Note: every value here is a machine-learned estimate of the named method's result; none was calculated or measured. Some random noise has been added.

This section concerns the Nb_i defect at the interface between Ag (fcc) and Si(110) (remark: an idealized interface), whose bulk-to-interface transfer energy (dopant energy at the best interface site minus that in the semiconductor) in ML-predicted r2SCAN is about -2.22 eV.
The interfacial work of separation (both surfaces relaxed, impurity retained by the one that binds it more strongly) for the CuAu(101)/cuprite-type Cu2O(111) interface with a sheet density of 1.3e15 Cl atoms per cm² (remark: this method failed a lab check: a work of adhesion's change between two substrates), according to ML-predicted r2SCAN+rVV10, is about 1.5 J/m².
According to ML-predicted HSE06, the neutral binding energy (referenced to the two isolated neutral defects, positive if pairing is favoured) for the nearest-neighbour configuration of Al occupying one Ge site and interstitial Ru in Ge (Fd-3m) equals 1.18 eV.
For a system consisting of W2C(111) (ζ-Fe2N structure) covered first with 1/4 ML of B and then with Ga(010) (remark: this method has passed no lab check, and failed one on pairs that react), the ML-predicted r2SCAN+rVV10 relaxed interfacial work of separation is 2.8 J/m2.
For an interstitial Mo atom trapped by a dopant-vacancy complex of composition SbV in Ge (Fd-3m), the attachment energy (one extra neutral interstitial joining a neutral cluster, positive if bound) expected from ML-predicted HSE06 is about 2.9 eV.
Note on the Ni2Si/Ge(110) heterointerface hosting Si occupying one Ge site (remark: an idealized interface): segregation energy per dopant atom with ML-predicted r2SCAN is -0.68 eV.
Property: binding energy (drop in energy from two distant neutral defects to one neutral pair); system: one Mn atom in place of a host Zn atom as a nearest neighbour of substitutional La on the Zn site in wurtzite ZnO; ML-predicted HSE06 value: about 0.2 eV.
Within the ML-predicted r2SCAN approximation, the dopant segregation energy (best interface site relative to the semiconductor interior, negative if the interface is preferred) for the Mg-on-Si substitution at the interface between ScSi (CrB type) and Si(111) (remark: an idealized interface) takes the value about -2.06 eV.
Evaluating the binding energy (cost of moving the two defects far apart, all species neutral) for Ru at an interstitial site as a nearest neighbour of an interstitial Au atom in anatase TiO2 with ML-predicted HSE06 gives 1.7 eV.
